Properties predicted by machine learning for materials that may not exist:

compound & functional & remark & electron barrier [eV] \\
\hline
orthorhombic TiGe2(001) on a cubic BaF2(110) substrate & ML-r2SCAN+rVV10 with HSE06 band edges & this method failed a lab check & 2.53 \\
C2/m Ni3Sn4(20-1) on Pnma YScO3(110) & ML-r2SCAN+rVV10 with HSE06 band edges & this method failed a lab check & 2.95 \\
tetragonal TiAl(110) on a cubic LiCl(100) substrate & ML-r2SCAN+rVV10 with HSE06 band edges & this method failed a lab check & 3.12 \\
cubic YPt3(110) on a tetragonal CuBSe2(101) substrate & ML-r2SCAN+rVV10 with HSE06 band edges & this method failed a lab check & 1.70 \\